Estimates, from a fitted model

Columns: ML-estimated volume per atom [Å³ per atom]; ML-estimated melting point [kelvins]; ML-estimated linear thermal expansivity [10⁻⁶/K]; ML-estimated Debye temperature Θ_D [K]
Sr2CuTe0.43W0.57O6, 12.5 1824 11.0 390
Rb4Se4Si (Pnma, #62), 35 971 30.8 140
Al5NdNiO10 (P21/c, #14), 10.0 2053 7.7 720
Ag2GaNaP2, 19.4 1005 21.3 250
Ca2GePd2, 21 1277 16.8 250
InBi2C, 25 676 11.9 150
B6BrH12K3Se4, 15.2 581 30.6 240
Li2H4C4SO4, 10.1 533 26.2 340
YbAl2Si3 (Cmc21), 18.8 1246 11.4 400
Ni2Pd7Te2, 15.2 1259 15.0 220
SrSn2Pd2 (P4/nmm), 23 1314 16.1 190
Ga0.94Al0.06N (P63mc, #186), 11.5 2187 4.2 630
TbAsIrS, 18.7 1750 10.4 260
GdOSbZn, 19.9 1644 13.9 240
K4P3.2V0.8H7Ru2O18, 12.2 922 17.7 360
CuSe2Ta (P21/c, #14), 19.0 1407 12.1 210
CeCr2H2O9Rb, 14.5 889 20.1 270
Lu2Mo2C3, 13.9 2316 7.0 420
Li5O11RbSr8, 15.3 1650 16.6 410
KFeC16Br12O4F24 (P21), 18.3 349 29.7 150
Cl6RbTa, 29 646 35.4 130
Ag4H2N6O13Ru, 12.8 488 26.0 190
AuCsS, 33 929 32.5 100
F12GeTe2, 15.1 450 25.2 210